Machine-learning estimates, not calculations

Calculations on Ga substituting for C complexed with a Si-site vacancy in 4H-carborundum (P6$_3$mc) with estimated HSE06 yield a pair binding energy for neutral pair from neutral constituents (isolated defects minus complex) of 3.53 eV.

With ML-HSE06, we obtain for an O-site vacancy complexed with interstitial Be in monoclinic hafnium(IV) oxide a pair binding energy for V$_{O}$[−] + Be$_{i}$[0] → (V$_{O}$–Be$_{i}$)[−] (isolated defects minus complex) of 1.33 eV.